All results below come from a machine-learned surrogate that estimates what the named method would give; none is a calculation or measurement. Some random noise has been added.

Based on ML-r2SCAN, the best-site segregation energy (interface minus semiconductor interior) for interstitial vanadium where Yb3Si5 meets Ge(001) (remark: an idealized interface) is estimated at about -1.9 eV.
Evaluating the segregation energy for the P-on-Si substitution at the interface between TaB and Si(110) (remark: an idealized interface) with ML-r2SCAN gives -1.32 eV.
The entry for one Al atom in place of a host Si atom at the interface of Si(111) with an overlayer of NbNi3 (remark: an idealized interface) records the ML-r2SCAN dopant segregation energy as about -1.49 eV.
Applied to Zn on a host lattice site at the ZrGe2/SiGe(110) interface (remark: an idealized interface), ML-r2SCAN gives the segregation energy per atom (most stable interface position minus a position inside the semiconductor) as about -0.4 eV.
With ML-r2SCAN, the dopant segregation energy (positive if the dopant prefers the semiconductor interior to every interface site) for a single P atom replacing Si at the junction of Hf (hcp) and Si(110) (remark: an idealized interface) is -1.38 eV.
Turning to one O atom in an interstitial position at an interface site in the Y/SiGe(001) stack (remark: an idealized interface), the ML-r2SCAN segregation energy (final minus initial energy as the dopant leaves the semiconductor interior for the best interface site) amounts to -3.67 eV.
Next is the TaGe2/Si(001) heterointerface hosting interstitial Ni (remark: an idealized interface), where ML-r2SCAN puts the dopant segregation energy (positive if the dopant prefers the semiconductor interior to every interface site) at about -1.6 eV.
For reference, the ML-r2SCAN interface segregation energy (referenced to the dopant inside the semiconductor, negative if the best interface site attracts it) for an interface between amorphous Ga2O3 and Si(001) containing interstitial Sc (remark: an idealized interface; a learned potential made the glass) is about -3.85 eV.
